# ML estimates for known or invented materials

an ML model of a learned potential run on amorphous Si16Sb17Te55S12 finished: mass density = 4.69 g cm⁻³
an ML model of a learned potential run on amorphous 85.7SiO2·10.9La2O3·3.4Ta2O5 finished: mass density = 3.29 g cm⁻³